LaInAl3 (Immm)
functional: ML-PBEsol + SOC
bulk resistivity at room temperature: 24.4 μΩ-cm

K2Mo(SeN3)2 (C2/m)
functional: ML-r2SCAN+U
remark: without LO-TO splitting
highest phonon wavenumber at q = 0 (without LO–TO splitting): 1379 1/cm

Zn2Sb2S5 (P-3m1)
functional: ML-r2SCAN meta-GGA
K_0: 32.6 GPa

VRh contact on GaAs(001)
functional: ML-r2SCAN meta-GGA
γ_int: 0.53 J/m²